Compound; Symmetry; Case; Functional; Remark; Result
BaNi₂P₈; Fm3̄m; Ba/Ni site exchange, charge: 0; ML-DFT (r2SCAN); -; energy required to interchange two atoms on nearby lattice sites 5.1 eV
Y₃Al₂; P4/mbm; -; ML-DFT (r2SCAN); -; predicted band gap Eg 0.0 eV
InSiTe₃; P3̄1m; carriers: holes; ML-HSE06 with spin-orbit coupling where it matters, averaged at 300 K, over all directions; -; average effective mass of holes with the HSE06 hybrid functional 0.5 m0
SrHf₀.₅Sn₀.₅O₃/strontium zirconate heterojunction, strained to PbZr₀.₅Sn₀.₅O₃ (001); -; -; an ML model of a dielectric-dependent hybrid with spin–orbit coupling; this method failed a lab check; CBO (SrZrO₃ − SrHf₀.₅Sn₀.₅O₃) -0.6 eV
Sr2ScUS6; P21/c; -; ML-hybrid DFT (HSE06); -; predicted band gap Eg 2.6 eV
In₀.₀₆₂₅Ga₀.₉₃₇₅Sb/aluminum arsenide heterojunction, strained to In₀.₂₅Al₀.₇₅Sb (001); -; -; ML-HSE06 with spin–orbit coupling; this method failed a lab check; VBO (In₀.₀₆₂₅Ga₀.₉₃₇₅Sb − AlAs) 0.7 eV
P4/mmm NbIr(110) on Pnna GeAsSe(001); -; -; ML-r²SCAN+rVV10 with HSE06 band edges; this method failed a lab check; electron injection barrier 1.3 eV
Sc₂HfN₃; Immm; vacancy-mediated hafnium self-diffusion, path: the easiest; ML-r²SCAN on a learned potential's paths; -; Em 3.7 eV
AgInSiSe₄; I4̄; -; ML-hybrid DFT (HSE06); -; ion-clamped dielectric constant 6.4
(011) rhodium(III) oxide surface; Immm; -; ML-DFT (r2SCAN); -; surface energy per unit area 1.2 J m-2
TlS₂AtO₈; C2/m; -; ML-HSEsol; -; static εr 13
Y₂Sc₄O₉; P4/nnc; -; ML-DFT (r2SCAN); -; ΔHf -3.8 eV/atom